Estimates for ideal, clean interfaces

NaTl-type LiGa(111) grown on hexagonal MoSe₂(0001) | ML-r2SCAN+rVV10 (remark: this method failed a lab check: work of separation) | work of separation (WoS) 0.5 J m-2
tetragonal TaAs(101) grown on β-KBiS₂(112̄0) | ML-r2SCAN+rVV10 (remark: this method failed a lab check: work of separation) | work of separation (WoS) 1 J m-2
tetragonal TaO₂(110) grown on orthorhombic V₃B₄(112) | ML-r2SCAN+rVV10 | work of separation (WoS) 2.1 J m-2
R-3m KHoS2(0001) on R3m InSe(0001) | ML-r2SCAN+rVV10 | work of separation (WoS) 0.2 J m-2
orthorhombic HfSi₂(010) grown on orthorhombic IrGe(011) | ML-r2SCAN+rVV10 | work of separation (WoS) 3.4 J m-2
C2/c Cu6Sn5(001) on Pnma PtSi(101) | ML-r2SCAN+rVV10 | work of separation (WoS) 2.2 J m-2
hexagonal LiPd(0001) grown on cubic NaCl(110) | ML-r2SCAN+rVV10 (remark: this method failed a lab check: work of separation) | work of separation (WoS) 0.6 J m-2
hexagonal Nb₂AlC(0001) grown on cubic Nb₃Pt(110) | ML-r2SCAN+rVV10 | work of separation (WoS) 5.1 J m-2